Learned estimates of DFT results for real and hypothetical materials (not simulated directly).

Task: estimate the ML-r²SCAN+rVV10 result for amorphous Cr85Sn10W5 oxide (remark: a learned potential made the glass).
Answer: mass density 4.3 g/cc

Q: What does ML-r²SCAN+rVV10 with HSE06 band edges give for BaTe(100) on Si(110)?
A: The barrier height for holes going from BaTe to Si is -1.0 eV.

Task: estimate the ML-r²SCAN+rVV10 with HSE06 band edges result for hexagonal MoTe2(0001) on cubic ZnS(110).
Answer: barrier height for holes going from MoTe2 to ZnS 1.6 eV

Q: What does ML-r²SCAN+rVV10 give for Zr(0001)/1L-GaSe?
A: The rigid work of separation is 4.6 J/m^2.

Q: What does ML-r2SCAN meta-GGA give for a (210)-oriented surface of Nb-Cu compound Nb3Cu (Pm-3n)?
A: The γ_surf is 2.3 J/m^2.

Task: estimate the ML-r²SCAN+rVV10 with HSE06 band edges result for O on Se's site in La2CuGaSe5 (Cmc21) (in the growth that favours it most) (remark: further charges may be stable).
Answer: defect formation energy with EF halfway between the VBM and CBM 1.2 eV

Task: estimate the ML-r²SCAN+rVV10 result for ordered Bi2Te2.5Se0.5 (P2/m).
Answer: modulus of rigidity (G) 17 GPa

Q: What does an ML model of a dielectric-dependent hybrid with spin–orbit coupling give for LaLuO3/Ba0.5Sr0.5ZrO3 on SrZrO3(001) (remark: this method failed a lab check)?
A: The barrier height for electrons going from LaLuO3 to Ba0.5Sr0.5ZrO3 is -1.9 eV.